Surrogate-model predictions

compound	theory	work of separation [J/m²]
tetragonal Ti4O5(100)/cubic ScAl3(100)	estimated r²SCAN+rVV10	2.14
P213 PdGa(100) on P4/nmm PaAs2(001)	estimated r²SCAN+rVV10	1.55